Machine-learning estimates.

ML-r²SCAN run on Zr4MgZn3 [#123] finished: free-carrier plasma frequency = 2.02 eV
ML-r²SCAN+U run on Pb2Mn5O12 [#12] finished: bulk modulus K = 78 GPa